# Learned estimates of DFT results for possibly hypothetical materials

With ML-DFT-r2SCAN, we obtain for tetragonal Al1 Mo8 in I4/mmm a solar absorptance αs (opaque) of 35.0 %.
Calculations on hexagonal In1 S2 in P63mc with ML-r²SCAN+rVV10 yield a solar absorptance αs (opaque) of 74.4 %.